{"compound": "ML PdSe2 contacted by Pb(100)", "method": "ML-r²SCAN+rVV10", "unrelaxed work of separation W_sep [J/m^2]": 0.48}